| Compound | Symmetry | Functional | Visible light transmittance of a 10 nm film [%] |
|---|---|---|---|
| vanadium titanium arsenide VTiAs | No. 62 | ML-r2SCAN | 21.8 |
| intermetallic La$_{2}$Rh$_{4}$Ni$_{5}$ | No. 69 | ML-r2SCAN | 20.1 |
| HfRh$_{6}$As$_{3}$P | No. 187 | ML-r2SCAN | 21.0 |
| hafnium zirconium nickel nitride Hf$_{2}$ZrNiN$_{4}$ | No. 10 | ML-r2SCAN | 47.5 |
| Sc$_{3}$Ta$_{2}$ZnFe$_{7}$Rh$_{4}$ | No. 36 | ML-r2SCAN | 20.3 |
| LiPu2Br6 | P-31m | ML-r2SCAN+rVV10 | 94 |
| Li3Zn5CuH9Pd3Rh4 | P4/mmm | ML-r2SCAN | 36.2 |
| calcium palladium zinc germanide CaPdZn$_{2}$Ge | No. 44 | ML-r2SCAN | 33.8 |